Machine-learning estimates, not calculations

formula & theory & work of separation (WoS) [J/m2] \\
\hline
NdCd(111)/LuMg(111) interface & ML-estimated r²SCAN+rVV10 & 2.54 \\